Surrogate-model predictions (not simulated directly)

At the ML-DFT-r2SCAN level, the (001) tetragonal intermetallic Ni13V3 surface [I4/mmm, #139] shows an E_surf of 2.5 J/m².
At the ML-DFT-HSE06 level, melt-quenched amorphous Ga19As20Se61 (remark: a learned potential made the glass) shows an estimated bandgap energy with band tails omitted of 2.1 eV.
At the ML-DFT-r2SCAN level, Ta4Mo3Cr [P4/mmm] shows a shear modulus of elasticity of 79 GPa.
At the ML-DFT-r2SCAN level, the (110) monoclinic intermetallic Pd5Pb3 surface [C2/c, #15] shows a vacuum work function of 4.2 eV.
According to ML-DFT-r2SCAN, the (10-17) surface of LiAcS2 [R-3m] has an ionization potential (IP) of 5.0 eV.
According to ML-HSE06 with spin–orbit coupling, In0.75Al0.25As/AlSb on a (001) AlSb substrate (remark: this method failed a lab check) has a conduction-band offset (AlSb minus In0.75Al0.25As) of 1.2 eV.
According to ML-r2SCAN+rVV10, a dilute S solute in As [R-3m] has a heat of solution with respect to the pure elemental solute of 0.1 eV.
At the ML-DFT-r2SCAN level, the (10-11) rhombohedral Zr2Zn3ReMo3Ir3 surface [R-3m, #166] shows a vacuum work function of 4.0 eV.
According to ML-r2SCAN with HSE06 band edges, the HfRh3/CdSe(0001) contact (remark: this method failed a lab check) has an E_c − E_F at the interface of -0.3 eV.
At the ML-r2SCAN+rVV10 level, tetragonal KSr4Bi3O (potassium strontium bismuth oxide) [I4/mcm, #140] (at 300 K) shows an isotopically pure lattice thermal conductivity of 1.3 W/mK.
According to ML-DFT-r2SCAN, a (121) slab of orthorhombic BiScO3 (bismuth scandium oxide) [Pnma, #62] has an adsorption energy E_ads of H at the r2SCAN level of 0.1 eV.
At the ML-r2SCAN+rVV10 with HSE06 band edges level, the cubic TmAu(100)/cubic ZrO2(110) contact, lattice match 2 (remark: this method failed a lab check; 4f levels left out) shows an E_c − E_F at the interface of 0.5 eV.